Calculated results with some random noise added

[approximate HSE06] m-ZrO2, silicon in place of one zirconium atom: ε(0/-1) referenced to the valence band edge = 5.15 eV
[approximate HSE06] monoclinic HfO2, nearest-neighbour pair of Mg at a site normally held by Hf and substitutional Lu on the Hf site (remark: the host may rearrange around Lu_Hf–Mg_Hf(-1)): ε(-1/-3) referenced to the valence band edge = 1.94 eV
[approximate HSE06] Hf0.5Zr0.5O2 in hafnia's polar orthorhombic form, with Hf and Zr in alternate (001) planes, yttrium at a hafnium site (remark: the host may rearrange around Y_Hf(+1)): ε(+1/0) referenced to the valence band edge = 0.54 eV
[approximate HSE06] 4H-SiC in P63mc, H_i interstitial next to an O interstitial (remark: at or just beyond a band edge in HSE06): transition level above valence band (-1/-3) = 3.48 eV